However they are worded, all statements below give machine-learned estimates of the named method's results, not calculations or measurements. Some random noise has been added.

Within the surrogate HSE06 approximation, the binding energy for one As atom in place of a host O atom and the Sc-on-Ce substitution on neighbouring sites in CeO2 (remark: all defects neutral) takes the value 2.4 eV.
What does surrogate HSE06 give for the pair stabilization energy (energy saved by combining two neutral defects into a neutral complex) of H occupying one N site as a nearest neighbour of an interstitial Co atom in BN (P63/mmc)? 5.5 eV.
The surrogate HSE06 prediction for the defect-defect binding energy of bulk 2H-WSe2 with Mo at an interstitial site sitting right next to an extra Cl atom between lattice sites (remark: all defects neutral) is about 2.0 eV.
We consider monoclinic HfO2 containing a vacancy left by a missing O atom and the C-on-O substitution as nearest neighbours (remark: all defects neutral), for which the surrogate HSE06 defect-defect binding energy is 3.2 eV.
The binding energy (cost of moving the two defects far apart, all species neutral) for the first-neighbour pair formed by Bi substituting for O and a single P atom replacing Si in SiO2, according to surrogate HSE06, is 3.59 eV.
